Surrogate-model predictions

compound; symmetry; system; theory; remark; result
α-quartz SiO2; -; Zn on Si's site next to Zr on Si's site; surrogate HSE06; shallow levels aren't counted; +1/0 charge-state transition energy above the VBM 0.12 eV
wurtzite AlN; P63mc; 1NN complex of a single Ni interstitial with the Se-on-N substitution; estimated HSE06; shallow levels aren't counted; position of the +3/+2 level above the VBM 0.64 eV
crystalline InGaZnO4, with Ga and Zn ordered in rows; -; Al occupying one In site paired with one Mg atom in place of a host Zn atom at nearest-neighbour distance; ML-estimated HSE06; shallow levels aren't counted; transition level above valence band (+1/0) 0.06 eV
bixbyite In2O3; -; Na interstitial beside substitutional C on the O sublattice; ML-predicted HSE06; shallow levels aren't counted; transition level above valence band (0/-1) 2.6 eV
HfZrO4; Pc; nearest-neighbour pair of one Y atom in place of a host Zr atom and K at a site normally held by Zr, an ordered alloy; ML-estimated HSE06; shallow levels aren't counted; -2/-4 thermodynamic level (from VBM) 1.93 eV
beta-Ga2O3; -; complex of a Se atom occupying an O site and a N_i interstitial; surrogate HSE06; shallow levels aren't counted; position of the +2/+1 level above the VBM 1.38 eV
θ-Al2O3; C2/m; 1NN complex of Sr substituting for Al with the S_O substitutional defect; ML-HSE06; shallow levels aren't counted; transition level above valence band (+2/+1) 1.1 eV
monoclinic HfO2; -; Y_Hf substitutional defect as a nearest neighbour of a vacant Hf site; surrogate HSE06; shallow levels aren't counted; E(-3/-5) − E_VBM 2.42 eV
wurtzite GaN; P63mc; F interstitial with Hf occupying one Ga site as its nearest neighbour; ML-HSE06; shallow levels aren't counted; location of ε(+2/+1) above the valence band edge 0.21 eV
monoclinic ZrO2; -; first-neighbour pair formed by the Mg-on-Zr substitution and the Zn_Zr substitutional defect; surrogate HSE06; shallow levels aren't counted; ε(-2/-4) above the valence band maximum 2.07 eV
bulk hexagonal BN; -; one Re atom in place of a host B atom immediately neighbouring one Ti atom in place of a host B atom; ML-predicted HSE06; shallow levels aren't counted; ε(-1/-2) referenced to the valence band edge 5.36 eV
diamond; -; Ni atom at an interstitial site beside P replacing a C atom; surrogate HSE06; shallow levels aren't counted; thermodynamic charge transition level (+2/+1) from the valence band 0.81 eV
4H-SiC; P63mc; complex of Fe replacing a C atom and Ge replacing a Si atom; ML-estimated HSE06; shallow levels aren't counted; ε(0/-1) referenced to the valence band edge 2.05 eV
bulk 2H-WS2; -; Mo at a W site next to Zr in place of one W atom; ML-estimated HSE06; shallow levels aren't counted; transition level for -1/-2 relative to the VBM 0.56 eV
rutile SnO2; -; Re-on-Sn substitution with the Al-on-Sn substitution as its nearest neighbour; ML-HSE06; shallow levels aren't counted; ε(+2/+1) − E_V 2.1 eV
fluorite CaF2; -; one Si atom in place of a host Ca atom directly beside substitutional Re on the Ca site; ML-HSE06; shallow levels aren't counted; transition level for 0/-1 relative to the VBM 7.87 eV